Neural-network predictions for materials that may not exist (not simulated directly).

Formula & Symmetry & Case & Functional & Migration barrier E$_{m}$ [eV] \\
\hline
VCu5AsO10 & Pccm & Cu migration by the vacancy mechanism, charge: 2, path: the easiest & ML-HSE06 on a learned potential's paths & 0.96 \\
CaAu$_{2}$ & Cmcm, No. 63 & migration of the Au vacancy, path: the easiest & ML-r2SCAN on a learned potential's paths & 0.51 \\
Mg2Zr3TiO10 & Cmmm & Mg migration by the vacancy mechanism, charge: 2, path: the easiest & ML-HSE06 on a learned potential's paths & 1.29 \\
YMg & Cmcm & Mg migration by the interstitial mechanism, path: the easiest & ML-r2SCAN on a learned potential's paths & 0.24 \\
AgBiP$_{2}$O$_{7}$ & P2$_{1}$/c, No. 14 & migration of the Bi vacancy, ion charge: 2, path: the easiest & ML-HSE06 on a learned potential's paths & 2.08 \\
Nd2YPu2Te8Br & C2/m & Br migration by the vacancy mechanism, charge: -1, path: the easiest & ML-r2SCAN on a learned potential's paths & 1.94 \\
Ag$_{2}$HgSiS$_{4}$ & Pmn2$_{1}$, No. 31 & diffusion of interstitial Ag, ion charge: 1, path: the easiest & ML-HSE06 on a learned potential's paths & 0.18 \\
STO (SrTiO$_{3}$) & Pm$\bar{3}$m, No. 221 & diffusion of interstitial Ti, ion charge: 2, path: the easiest & ML-r2SCAN on a learned potential's paths & 1.53 \\